These notes report only estimates from a machine-learned model of what the named methods would give, not calculations or measurements. Some random noise has been added.

The ML-predicted HSE06 prediction for the pair dissociation energy (energy needed to split the neutral pair into isolated neutral defects) of a defect pair in zinc-blende CdTe with a single Sc interstitial next to Pd substituting for Cd is 2.0 eV.
The table lists the ML-predicted r2SCAN interfacial work of separation for the La(111)/TiN(001) (rock salt structure) stack with P impurities at 4.5e14 cm⁻² between the layers (remark: not checked against measurements) as about 0.7 J/m².
Evaluating the impurity-modified work of separation for Ag(001) deposited over B impurities at 2.6e14 cm⁻² on Si-ended V3Si(111) (A15 structure) (remark: this method has passed no lab check, and failed one on pairs that react) with ML-predicted r2SCAN+rVV10 gives 2.2 J/m².
[ML-predicted r2SCAN] The work of separation for an interface holding 3.1e14 P atoms per square centimetre between Rh(001) and spinel-type ZnAl2O4(001) (remark: not checked against measurements) is 0.9 J/m2.
The bulk-to-interface segregation energy for Bi occupying one Si site located at the Si(001)/amorphous Ba0.8La0.2O1.1 boundary (remark: an idealized interface; a learned potential made the glass), according to ML-predicted r2SCAN, is -0.3 eV.
The value we adopt for the ML-predicted r2SCAN segregation energy (dopant energy at the best interface site minus that inside the semiconductor) of one C atom in an interstitial position at the interface of Ge(110) with an overlayer of RhSi (remark: an idealized interface) is -1.6 eV.
We report the ML-predicted r2SCAN+rVV10 work of separation (relaxed, with the impurity staying on whichever surface gives the lower energy) for Ag(111) on B-ended aluminium diboride-type HfB2(0001) with 8.4 atoms of H per square nanometre where the two meet (remark: this method has passed no lab check, and failed one on pairs that react) as about 1.34 J/m².
System: Au(001) bonded to rhombohedral MoB2-type MoB2(10-14) with 8.6 S atoms per square nanometre in between (remark: this method has passed no lab check, and failed one on pairs that react); functional: ML-predicted r2SCAN+rVV10; work of adhesion (energy per area to part the interface into relaxed surfaces, leaving the impurity where the energy is lower): 0.5 J/m².
The short answer is that the ML-predicted r2SCAN interfacial segregation energy for an extra Mo atom between lattice sites at the interface between TiB2 and Si(111) (remark: an idealized interface) is about -1.9 eV.
We consider substitutional B at the interface between Sb and SiGe(110) (remark: an idealized interface), for which the ML-predicted r2SCAN energy of segregation (dopant at the optimal interface site minus dopant in the semiconductor) is -0.6 eV.
Entry for the NiAl(110)/B-ended YB2(0001) (aluminium diboride structure) interface after the addition of O at a coverage of 0.81 ML (remark: not checked against measurements): ML-predicted r2SCAN relaxed work of separation (cost per unit area of detaching the film, with the impurity on the more favourable face) = 0.5 J/m².
In the case of B at an interstitial site bound to a complex of one vacancy and four B on adjoining lattice sites in silicon (remark: all defects neutral), the incremental interstitial binding energy from ML-predicted HSE06 is 4.28 eV.
For reference, the ML-predicted r2SCAN minimum segregation energy (interface minus semiconductor interior, at the most favourable site) for the YPt3 (relaxed from COD 1537937)/Ge(110) heterointerface hosting an interstitial Sc atom (remark: an idealized interface) is about -2.25 eV.
The ML-predicted r2SCAN+rVV10 relaxed work of separation (impurity left on the energetically preferred surface) for the Al3Sc(111)/molybdenum disilicide-type WSi2(001) stack with Cl at 0.92 monolayer coverage between the layers (remark: this method has passed no lab check, and failed one on pairs that react) is 1.3 J/m2.
Within the ML-predicted HSE06 approximation, the pair binding energy (neutral charge states, negative if unbound) for the Na interstitial and substitutional C on the N site in adjacent positions in the cubic BN lattice takes the value about 4.45 eV.
